Surrogate-model predictions

ML-HSE06 run on 4H-SiC (P63mc), Sc on C's site next to a vacancy of C finished: binding energy for all-neutral constituents = 2.79 eV
ML-HSE06 run on wurtzite GaN, first-neighbour pair formed by the C_Ga substitutional defect and the C interstitial finished: pair binding energy for a Fermi level at the valence band's top = 2.02 eV
surrogate HSE06 run on monoclinic HfO2, 1NN complex of C on the Hf sublattice with an interstitial Li atom finished: binding energy of the pair in charge state +1 = 1.29 eV
ML-estimated HSE06 run on α-quartz SiO2, Ca_Si substitutional defect adjacent to substitutional As on the Si site finished: fixed-charge binding energy (q = -1) = 2.58 eV
surrogate HSE06 run on diamond, K on the C sublattice immediately neighbouring an extra O atom between lattice sites finished: neutral complex dissociation energy = 3.78 eV
estimated HSE06 run on silicon, Ag on the Si sublattice directly beside substitutional Bi on the Si site finished: neutral-state association energy = 1.16 eV
ML-predicted HSE06 run on hexagonal La2O3 (P-3m1), complex of the Si_La substitutional defect and Cl occupying one O site at nearest-neighbour separation finished: fixed-charge binding energy (q = -2) = 1.19 eV
surrogate HSE06 run on 2H-WS2, Nb_W substitution beside In substituting for W finished: binding energy (positive if they attract) (Fermi level at mid-gap) = -0.84 eV
surrogate HSE06 run on crystalline InGaZnO4, with Ga and Zn ordered in rows, Ti substituting for Zn and a single N atom replacing O side by side finished: binding energy (positive if they attract) (Fermi level at the conduction band's bottom) = 1.23 eV
estimated HSE06 run on theta-Al2O3 (C2/m), nearest-neighbor pair of Si in place of one Al atom and Cl substituting for O finished: pair binding energy (Cl_O(+1) + Si_Al(+1) → Cl_O–Si_Al(+2)) = -0.64 eV
ML-predicted HSE06 run on wurtzite AlN, Fe on Al's site next to interstitial N finished: defect-pair binding energy for Fe_Al(-1) + N_i(-1) → Fe_Al–N_i(-2) = 0.29 eV
estimated HSE06 run on bixbyite In2O3 (Ia-3), interstitial F next to interstitial N finished: charge-neutral pair binding energy = 1.84 eV
surrogate HSE06 run on wurtzite ZnO, 1NN complex of the Mn_Zn substitutional defect with Zr substituting for Zn finished: stabilization energy of the pair in Mn_Zn(0) + Zr_Zn(+2) → Mn_Zn–Zr_Zn(+2) = 0.2 eV
estimated HSE06 run on β-Ga2O3, C on O's site next to Fe on Ga's site finished: binding energy for C_O(+4) + Fe_Ga(+1) → C_O–Fe_Ga(+5) = 0.16 eV
ML-HSE06 run on zinc-blende GaAs, Li atom occupying a Ga site next to a Cl_i interstitial finished: fixed-charge binding energy for Li_Ga(-2) + Cl_i(+1) → Li_Ga–Cl_i(-1) = 1.36 eV
ML-estimated HSE06 run on Hf0.5Zr0.5O2 in hafnia's polar orthorhombic form, with Hf and Zr in alternate (001) planes, Ga_O-In_Hf pair finished: binding energy for Ga_O(0) + In_Hf(-1) → Ga_O–In_Hf(-1) = 0.57 eV